These calculated values have been blurred a little, so none is exact

According to approximate hybrid DFT (HSE06), the germanium–zirconium complex (Ge_Al–Zr_Al) in AlN has a binding energy Eb (Ge_Al⁻ + Zr_Al⁰ -> (Ge_Al-Zr_Al)⁻, positive means attraction) of 1.4 eV. At the approximate hybrid DFT (HSE06) level, the carbon–silicon complex (C_Al–Si_Al) in alpha-Al₂O₃ (R-3c) shows a binding energy Eb (C_Al²⁺ + Si_Al⁺ -> (C_Al-Si_Al)³⁺, positive means attraction) of -0.34 eV. According to approximate hybrid DFT (HSE06), Sr on Hf's site next to a vacancy of O in monoclinic HfO2 (P21/c) (remark: the host may rearrange around Sr_Hf(0)) has a binding energy Eb (neutral defects, positive means attraction) of 7.21 eV. According to approximate hybrid DFT (HSE06), the boron–tin complex (B_Si–Sn_Si) in Si has a binding energy Eb (neutral defects, positive means attraction) of -0.17 eV. At the approximate hybrid DFT (HSE06) level, the phosphorus–vacancy complex (P_Ge–V_Ge) in alpha-quartz GeO₂ (remark: P_Ge–v_Ge(-3) may not be converged; P_Ge–v_Ge can rearrange into a lower defect; the host may rearrange around P_Ge(-1); v_Ge(-4) may not be converged; v_Ge can rearrange into a lower defect) shows a binding energy Eb (n-type limit, EF = Ec, positive means attraction) of 2.49 eV. At the approximate hybrid DFT (HSE06) level, As on Ga's site next to Se on As's site in zinc-blende GaAs (F-43m) shows a binding energy Eb (As_Ga⁰ + Se_As⁺ -> (As_Ga-Se_As)⁺, positive means attraction) of 0.49 eV.